formula, space group, case, theory, remark, result
YNi3Mg4, P4/mmm, -, ML-DFT-r2SCAN, -, predicted Eg 0.00 eV
Mg12OPb22, "P-3, #147", -, ML-DFT-HSE06, -, predicted Eg 0.00 eV
monolayer gallium selenide contacted by niobium (110), -, -, ML-r²SCAN+rVV10, -, work of adhesion W_adh for rigid separation 3.68 J/m²
monolayer germanium selenide contacted by copper (110), -, -, ML-r²SCAN+rVV10 with HSE06 band edges, this method failed a lab check, n-type Schottky barrier height 0.86 eV
Y3As2S, "Immm, #71", -, ML-DFT-r2SCAN, -, shear modulus μ 59 GPa
Zr6FeAl2/6H-SiC (000-1) metal-semiconductor junction, -, -, ML-r²SCAN with HSE06 band edges, this method failed a lab check, n-type Schottky barrier height 1.07 eV
K12NaLiRuBr16, "P312, #149", -, ML-r²SCAN+rVV10, -, electron band mass 11.7 mₑ
Ba2Ag9Pb3O15, I4/m, -, ML-DFT-r2SCAN, -, predicted Eg 0.00 eV
amorphous Ge51Sn28Zn16Al5 oxide, -, -, ML-DFT-r2SCAN, a learned potential made the glass, static relative permittivity 10.4
a-HfO2 with a crystalline V3Rh metal gate, -, -, ML-DFT-r2SCAN, a learned potential made the glass, work of adhesion Wad for rigid separation 3.34 J/m²
Bi3Se4 (0001)/zinc silicon nitride (100) interface, -, -, ML-r²SCAN+rVV10 with HSE06 band edges, this method failed a lab check, n-type Schottky barrier height 2.69 eV
Rb2Au2Sn, "Fdd2, #43", -, ML-DFT-r2SCAN, without LO-TO splitting, highest optical phonon frequency at Γ 174 cm⁻¹
silicon channel with an a-Al0.7Hf0.3O0.37N0.86 dielectric, -, -, ML-r²SCAN with hybrid band edges, a learned potential made the glass; this method failed a lab check, conduction-edge offset (insulator relative to the semiconductor) 0.83 eV
TlPb2Ta3O10, "P4/mmm, #123", "Tl-site Sn (Sn_Tl), in the growth limit that most favours this defect", ML-r²SCAN with HSE06 band edges, further charges may be stable, defect formation enthalpy with the Fermi energy at midgap 0.99 eV
magnesium silicide (111)/sodium nitrate (10-11) heterojunction, -, -, ML-r²SCAN+rVV10 with HSE06 band edges, -, hole barrier from the film into the substrate 4.61 eV
monolayer phosphorene on Ca2N, -, -, ML-r²SCAN+rVV10, -, work of adhesion W_adh for rigid separation 1.83 J/m²
Nd3N2, "P-3m1, #164", (11-20)-oriented surface, ML-DFT-r2SCAN, -, H adsorption energy (r2SCAN) -1.12 eV
KNaTa2O6, P4/mmm, (100) surface, ML-DFT-r2SCAN, -, E_vac − E_VBM 5.18 eV
Se15H12P2O4As, "P-1, #2", -, ML-r²SCAN+rVV10, -, electron band mass 2.43 mₑ
Ca2AgZn3Sb4, P-4m2, -, ML-r²SCAN+rVV10, -, formation enthalpy -0.45 eV/atom
SrAg2TiS4, "I222, #23", (001)-oriented surface, ML-DFT-r2SCAN, -, E_surf 0.31 J/m²
glassy Si21.4Zr8.4Ge2.7Y1O66.5, -, -, ML-r²SCAN+rVV10, a learned potential made the glass, mass density ρm 3.12 g/cm³
MoRh3 on AlGaN2(000-1), -, -, ML-DFT-r2SCAN, -, interface energy per unit area 1.81 J/m²
"R-3m KYS2(10-14) on Pm-3m Cu3Au(110), fit 3", -, -, ML-r²SCAN+rVV10, this method failed a lab check, interfacial work of separation 1.30 J/m²